Estimates, from a fitted model

Columns: ML-estimated band gap [electron volts]; ML-estimated thermal conductivity k [W m⁻¹ K⁻¹]
Pmn2₁ Li₁.₉MgNb₀.₁SnS₄: 2.9 3.49
C₃I₁₆SY₁₂: 0.8 0.85
La₀.₉₅Tb₀.₀₅CuSeO: 2.8 2.19
Na₀.₉₆In₀.₇Sn₁.₃O₄: 3.5 5.8
R3̄m CeCsTe₂: 2.2 0.94
Ba₂BN₂Br: 3.3 2.21
Hf₀.₁Zr₀.₉NF: 3.0 3.80
ZnIn₀.₀₅Ga₁.₉₅Se₄: 2.4 3.33
Cd₀.₉₆₇₂Bi₀.₀₃₉₁Sc₀.₀₀₂₅Se₀.₉₉₁₂: 1.8 3.38
P41212 Te0.96Mo0.04O2: 3.3 2.15
AuGaO₂: 1.7 9.9
Sr₂Ni₀.₄₁Zn₀.₅₉TeO₆: 3.9 1.91
BaRb₂S₂: 3.6 1.37
SiAg₂S₃: 2.8 0.274
Ca₃P₃C₁.₀₅N₅.₉₅: 4.2 4.89
CsEuAsS₂.₅₅Se₀.₄₅: 1.6 0.76